Machine-learning estimates, not calculations

{"formula": "Fdd2 Y3Ge5(010) on P3221 SiO2(10-10)", "xc": "ML-estimated r2SCAN+rVV10", "remark": "this method failed a lab check: work of separation", "work of separation W_sep [J/m²]": 2.6}
{"formula": "film of PtSe2(0001) on BP(111)A", "xc": "ML-estimated r2SCAN+rVV10", "remark": "this method failed a lab check: work of separation", "work of separation W_sep [J/m²]": 0.9}
{"formula": "film of Li3P(10-10) on GaSb(111)B", "xc": "ML-estimated r2SCAN+rVV10", "work of separation W_sep [J/m²]": 1}
{"formula": "film of Sb(0001) on CoGa3(111)", "xc": "ML-estimated r2SCAN+rVV10", "work of separation W_sep [J/m²]": 1}